# ML estimates

formula & theory & remark & Schottky barrier to the conduction band [eV] \\
\hline
P-3m1 Sc2C(0001)/Fm-3m KH(100) interface & ML-r2SCAN+rVV10 with HSE06 band edges & this method failed a lab check & 0.64 \\